Br₄Cl₂Rb₂U (C2/m); ML-r²SCAN+U shifted to the HSE06 gap; onset of direct absorption at 1 per μm 3.68 eV
ZrTe₂(0001) [P-3m1] grown on Hf₃Te₂(001) [I4/mmm]; ML-r²SCAN+rVV10; shortest distance across 3.71 Å
Au₂La₄O₉ (P1); ML-DFT-r2SCAN; hole Frohlich coupling 5.2
Ho₃Li₄Pt₄ (Immm); ML-DFT-r2SCAN; interband ε2 (5 eV) 6.28